- ordered SiSe1.5S0.5 in Cm, nitrogen replacing selenium: ML-HSE06 (remark: further charges may be stable) E(0/−1) - E_VBM 1.04 eV
- Sr3As4Te4 in R-3, lithium replacing arsenic: ML-r²SCAN+rVV10 with HSE06 band edges (remark: further charges may be stable) E(0/−1) - E_VBM 0.69 eV
- BaZn2Si2O7 in Pmn2_1, chlorine replacing oxygen: ML-r²SCAN with HSE06 band edges (remark: further charges may be stable) E(0/−1) - E_VBM 4.73 eV
- In3AsP2 in Cc, C on P's site: ML-HSE06 (remark: further charges may be stable) E(0/−1) - E_VBM 0.02 eV
- Na3Ce2NpS6 in C2/m, niobium replacing neptunium: ML-HSE06 (remark: further charges may be stable) E(0/−1) - E_VBM 1.89 eV
- Al2GeS in I-42d, sulfur antisite on the aluminum site: ML-r²SCAN with HSE06 band edges (remark: further charges may be stable) E(0/−1) - E_VBM 0.82 eV
- K2LiLaTe5 in P-43n, F on Te's site: ML-r²SCAN+rVV10 with HSE06 band edges (remark: further charges may be stable) E(0/−1) - E_VBM 0.45 eV
- LaMg3N3 in C2/m, nitrogen antisite on the lanthanum site: ML-r²SCAN with HSE06 band edges (remark: further charges may be stable) E(0/−1) - E_VBM 1.42 eV
- diamond (C), nickel substitutional: ML-HSE06 (remark: further charges may be stable) E(0/−1) - E_VBM 2.24 eV
- Be6TiGe2O12 in P-1, missing oxygen atom: ML-HSE06 (remark: further charges may be stable) E(0/−1) - E_VBM 4.63 eV
- La3AlO6 in Cmc2_1, magnesium replacing aluminum: ML-DD-RSH-CAM (remark: further charges may be stable) E(0/−1) - E_VBM 1.91 eV
- CsAsSe2 in Pbca, C on As's site: ML-r²SCAN+rVV10 with HSE06 band edges (remark: further charges may be stable) E(0/−1) - E_VBM 0.81 eV
- KPd2Se3 in P-3m1, Se vacancy: ML-HSE06 (remark: further charges may be stable) E(0/−1) - E_VBM 1.22 eV
- AgMg2InS4 in I-42m, silver antisite on the magnesium site: ML-HSE06 (remark: further charges may be stable) E(0/−1) - E_VBM 0.80 eV
- Lu(SeO3)F in P2_1/m, copper replacing lutetium: ML-HSE06 (remark: further charges may be stable) E(0/−1) - E_VBM 1.33 eV
- CuZn11Mo12O48 in P1, interstitial O: ML-r²SCAN with HSE06 band edges (remark: further charges may be stable) E(0/−1) - E_VBM 2.18 eV
- chalcopyrite ZnSnSb2, lithium replacing zinc: ML-HSE06 (remark: further charges may be stable) E(0/−1) - E_VBM 0.02 eV
- Ge2WO5 in Pbcn, tungsten antisite on the germanium site: ML-HSE06 (remark: further charges may be stable) E(0/−1) - E_VBM 2.12 eV
- BiSc3O6 in Ibam, oxygen self-interstitial: ML-HSE06 (remark: further charges may be stable) E(0/−1) - E_VBM 0.79 eV
- Mg3BeAg2Se5 in P-42c, magnesium antisite on the selenium site: ML-DD-RSH-CAM (remark: further charges may be stable) E(0/−1) - E_VBM 2.68 eV
- BiGaIr2S6 in P21/m, N on S's site: ML-r²SCAN with HSE06 band edges (remark: further charges may be stable) E(0/−1) - E_VBM 0.08 eV
- Eu2Si5N8 in P2_1, nitrogen antisite on the silicon site: ML-HSE06 (remark: further charges may be stable) E(0/−1) - E_VBM 1.57 eV
- CaSi2S5 in P-1, missing sulfur atom: ML-DD-RSH-CAM (remark: further charges may be stable) E(0/−1) - E_VBM 3.64 eV
- Cd(HF)(AsF6)2 in P21/c, Li on Cd's site: ML-r²SCAN with HSE06 band edges (remark: further charges may be stable) E(0/−1) - E_VBM 2.70 eV